# Estimates from a network trained on simulations for possibly hypothetical materials (not calculations)

ML-r²SCAN run on cubic tungsten in Pm-3n, #223, dilute limit of Mo doping finished: solution enthalpy referenced to the pure solute element = 0.04 eV